| Crystal | Symmetry | System | Theory | Remark | Result |
|---|---|---|---|---|---|
| crystalline MoCdC2/ZrO2 stack, interfacial oxygen 7 nm⁻² | - | - | ML-r2SCAN | a learned potential made the glass | unrelaxed work of separation 2.8 J/m² |
| BaSn0.5Ti0.5O3/Ba0.5Sr0.5Hf0.25Ti0.75O3 on KTaO3(001) | - | - | an ML model of a dielectric-dependent hybrid + SOC | this method failed a lab check | electron barrier from the first layer into the second -1.2 eV |
| Ba2Sr3CoTe6 | C2/m | - | ML-HSE06 | - | estimated band gap 1.9 eV |
| Cd (0001) on top of rock salt-structured NaCl (001) | - | - | ML-r2SCAN+rVV10 with HSE06 band edges | - | electron barrier 2.8 eV |
| Sr6Si2F9Te | Fm-3m | (110) surface | ML-r2SCAN | - | ionization potential 2.9 eV |
| MgGaSbSe | R3m | - | ML-r2SCAN+rVV10, averaged at 300 K | - | mean hole mass 0.3 mₑ |
| amorphous Zr55Al21B24 alloy (at.%) | - | - | ML-r2SCAN | a learned potential made the glass | formation energy -0.3 eV/atom |
| orthorhombic RbInZrSe3 | #63 | (101) face | ML-r2SCAN | - | ionization potential 4.2 eV |
| rhombohedral Ca2MgMnP2IBr | #166 | - | ML-r2SCAN+rVV10 | - | electron effective mass 0.9 m_e |
| Pd2SbTe2 (2L) | - | - | ML-r2SCAN+rVV10 | this method failed a lab check | work of separation 0.59 J/m² |
| amorphous Fe54Ni32B14 alloy (at.%) | - | - | ML-r2SCAN | a learned potential made the glass; the modulus is about 15% above a fully relaxed glass's | Young's modulus 147 GPa |
| tetragonal Mn9Cr2Co3Ni6 | #123 | - | ML-r2SCAN | - | bulk modulus 149 GPa |